Estimates for ideal, clean interfaces

compound & functional & remark & work of separation [J/m²] \\
\hline
P4/mbm Hf3Ge2(100) on P21/c TaON(100) & ML-estimated r2SCAN+rVV10 & this method failed a lab check: work of separation & 2.68 \\
film of Fm-3m Pd(100) on F-43m BAs(100) & ML-estimated r2SCAN+rVV10 & this method failed a lab check: work of separation & 3.6 \\
film of Pnma SrRuO$_{3}$(010) on I4$_{1}$/a SrZnF$_{4}$(001) & ML-estimated r2SCAN+rVV10 & this method failed a lab check: work of separation & 1.39 \\
P63/mmc CuS(0001) on I4/mmm CaO2(001) & ML-estimated r2SCAN+rVV10 & this method failed a lab check: work of separation & 0.72 \\
film of R-3m Sb(0001) on P6$_{3}$/mmc CrSb(0001) & ML-estimated r2SCAN+rVV10 & - & 1.8 \\
film of Ia-3 Pr$_{2}$O$_{3}$(100) on Pna2$_{1}$ BiInO$_{3}$(110) & ML-estimated r2SCAN+rVV10 & - & 1.98 \\
P3121 IrGe4(0001) on P-3m1 PtTe2(0001) & ML-estimated r2SCAN+rVV10 & - & 0.86 \\
film of Fm-3m VN(100) on P6$_{3}$/mmc Zr$_{2}$InN(0001) & ML-estimated r2SCAN+rVV10 & - & 3.76 \\
Pm-3m VIr3(100) on Immm K2PtS2(011) & ML-estimated r2SCAN+rVV10 & this method failed a lab check: work of separation & 1.33 \\
I4/m Nb21S8(110) on Fm-3m ZrN(100) & ML-estimated r2SCAN+rVV10 & - & 3.81 \\
film of F-43m CdTe(110) on R-3m CuCrO$_{2}$(1-102) & ML-estimated r2SCAN+rVV10 & - & 0.49 \\
film of R-3m Sb(0001) on P-3m1 Ba$_{3}$MgNb$_{2}$O$_{9}$(0001) & ML-estimated r2SCAN+rVV10 & this method failed a lab check: work of separation & 0.42 \\